Within ML-r²SCAN+rVV10, a Ta2O5 (100)/ZrS2 (0001) stack (remark: this method failed a lab check) is found to have a work of separation of 0.34 J/m².
Within ML-r²SCAN+rVV10, 1L-WS2 in contact with ZrSiTe is found to have a unrelaxed work of separation of 0.28 J/m².
technetium in gold at 650 K was studied in ML-r²SCAN, where its free energy of segregation to grain boundaries equals -0.10 eV.
Within ML-r²SCAN, Th11Se4 (space group C2/m) is found to have a bulk modulus of 68 GPa.
Within ML-r²SCAN, Ca3TlCu4SiIr (space group Cmmm) is found to have a plasma frequency of 3.74 eV.
A (20-21) slab of HfSb (space group P63/mmc) was studied in ML-r²SCAN, where its work function equals 4.03 eV.
Within ML-r²SCAN, Hf2NaN (space group P63/mmc) is found to have a bulk modulus of 75 GPa.
Within ML-r²SCAN+rVV10, C26H32N2NiO2S4 (space group P-1) is found to have a hole mass of 16.5 m_e.
Within ML-r²SCAN, SrYCo2Ti2 (space group P-4m2) is found to have a shear modulus of 23.3 GPa.
Within ML-r²SCAN+rVV10, Tl2CuVSe4 (space group C2/c) is found to have a mean electron effective mass of 2.22 m_e.
CsLa2Se3 (space group P-3m1) was studied in ML-r²SCAN+rVV10, where its bulk modulus equals 43.5 GPa.
Within ML-r²SCAN, Lu2RuAl4Ge2 (space group I4/mmm) is found to have a plasma frequency of 3.41 eV.
K2Rb4Cd3Cl12 (space group P21) was studied in ML-r²SCAN+rVV10, where its mean electron effective mass equals 0.54 m_e.
Within ML-r²SCAN+U, Sr3Li12Fe3Ge2S8O8 (space group P-1) is found to have a formation energy of -1.84 eV/atom.
The (100) surface of Na2Te2O5 (space group C2/c) (from the bulk band edges) was studied in ML-r²SCAN, where its ionization energy equals 5.39 eV.
Pm-3m TlCl(110) on I-42m Cu2ZnSiTe4(001) was studied in ML-r²SCAN+rVV10 with HSE06 band edges, where its valence offset (film less substrate) equals -1.73 eV.
Si2TeS3 (space group Cm) was studied in ML-r²SCAN and r²SCAN+rVV10, where its electronic permittivity equals 4.44.
Within ML-r²SCAN with HSE06 band edges, Ca on Rb's site in Rb3NaSiP2Se4S5 (space group Immm) (remark: further charges may be stable) is found to have a transition level above valence band (+1/0) of 2.15 eV.
Within ML-r²SCAN, GeFe2O4 (space group Pbcn) (temperature: 300) is found to have a mean lattice thermal conductivity with one isotope of each element at 300 K by the Boltzmann equation in r2SCAN of 6.4 W/(m K).
Within ML-r²SCAN, Ti2Ag3AuAl14 (space group Amm2) is found to have an estimated band gap of 0.00 eV.
Within ML-r²SCAN+rVV10, amorphous Ge89Ni11 oxide (remark: a learned potential made the glass) is found to have a Young's modulus of 45.1 GPa.
A (111) slab of OsO2 (space group Pbcn) was studied in an ML model of the study of adsorption in HSE06+D4 (starting from r²SCAN's structures), where its adsorption energy of OH by HSE06+D4 equals -0.03 eV.
Interstitial Cu in Ag2Zn3F8 (space group C2/m) (in the growth that favours it most) was studied in ML-r²SCAN with HSE06 band edges (remark: further charges may be stable), where its formation energy with Fermi level in mid gap equals 1.41 eV.
Tl(0001) on MgO(110) (rock salt structure) was studied in ML-r²SCAN+rVV10 with HSE06 band edges, where its electron barrier equals 3.07 eV.
Rh(111) on Al-ended AlB2(0001) (aluminium diboride structure) was studied in ML-r²SCAN+rVV10 (remark: this method failed a lab check), where its work of separation equals 4.68 J/m².
Sc3Sb (space group Cmcm) was studied in ML-r²SCAN+rVV10, where its formation energy equals -0.67 eV/atom.
Within ML-HSE06 + spin-orbit coupling, the junction between Hg0.5625Cd0.4375S0.625Se0.375 and In0.8125Al0.1875As0.875P0.125 on a (001) In0.375Al0.625As substrate (remark: this method failed a lab check) is found to have an electron barrier from the first layer into the second of 0.72 eV.
Within ML-r²SCAN with HSE06 band edges, VPd2 on CdSe(10-10) (remark: this method failed a lab check) is found to have an electron barrier of -0.07 eV.
A Se-for-P substitution in YIr2P2 (space group P3221) was studied in ML-HSE06 (remark: further charges may be stable), where its transition level above valence band (0/-1) equals 0.65 eV.
Within ML-r²SCAN+U, Cu and Sr on each other's sites in Sr7YCu8O16 (space group I4/mmm) (charge: 0) is found to have an energy to exchange two nearby atoms of 2.79 eV.
Within an ML model of a dielectric-dependent hybrid + spin-orbit coupling, the junction between KNbO3 and YLuO3 on a (001) AgTaO3 substrate (remark: this method failed a lab check) is found to have an electron barrier from the first layer into the second of 3.91 eV.
Fm-3m Pd(100) on P-4m2 Si3Ge(112) [diamond structure (110)] was studied in ML-r²SCAN+rVV10 (remark: this method failed a lab check), where its work of separation equals 4.31 J/m².